formula  symmetry  case  functional  remark  result
LaHfSbO6  P312  (0001) face  ML-r²SCAN  -  γ_surf 1.14 J/m²
CrNb3O9  P21/c  at 300 K  ML-r²SCAN  -  lattice thermal conductivity without isotope scattering 4.1 W m⁻¹ K⁻¹
K2Mo3O9(SeO3)  P6_3  -  ML-r²SCAN  without LO-TO splitting  highest optical phonon frequency at Γ 981 cm⁻¹
film of cubic YPd3(111) on tetragonal NbP(001), fit 3  -  -  ML-r2SCAN+rVV10  this method failed a lab check  work per unit area to separate the interface into two free surfaces 3.72 J/m²
CsSnSe2S  P-1  carriers: electrons  ML-HSE06 with spin-orbit coupling where it matters  -  me* 0.56 m_0
NiSi2(110) contact to monolayer MoSe2  -  -  ML-r2SCAN+rVV10 with HSE06 band edges  this method failed a lab check  electron Schottky barrier 0.99 eV
Ca8PoS7  R-3m  -  ML-r2SCAN and r2SCAN+rVV10  -  static relative permittivity 11.5
MoPd3Pt3  Imm2  (112) surface  ML-RPBE  -  RPBE adsorption energy of CO -1.53 eV
Cr3Pt12In  P4/mmm  -  ML-r²SCAN  -  bulk modulus B 233 GPa
tetragonal spinel CuMn2O4  -  pair of Cu_Mn and Mn_Cu antisite defects, charge: 0  ML-r2SCAN+U  -  formation energy of a close antisite pair 0.91 eV
monolayer SnO on HfN(100)  -  -  ML-r2SCAN+rVV10 with HSE06 band edges  this method failed a lab check  electron Schottky barrier 1.26 eV
CaFePd  Imma  -  ML-r²SCAN  -  estimated bandgap 0.00 eV
Sr4TaSnPd3  Pmm2  -  ML-r²SCAN  -  ωp 2.19 eV
SrZrxTi1−xO3 (x = 0.5)/LaGaxSc1−xO3 (x = 0.5) heterostructure, (001) orientation, at the in-plane lattice constant of Y0.5Bi0.5ScO3  -  -  an ML model of a dielectric-dependent hybrid+SOC  this method failed a lab check  conduction band offset (LaGa0.5Sc0.5O3 relative to SrZr0.5Ti0.5O3) 2.06 eV
film of tetragonal Zr2Ni(110) on hexagonal Ti2AlC(0001)  -  -  ML-r2SCAN+rVV10  this method failed a lab check  work per unit area to separate the interface into two free surfaces 3.81 J/m²
Cs2FeGe2  Cmcm  -  ML-r2SCAN+rVV10  -  me* 1.00 m_0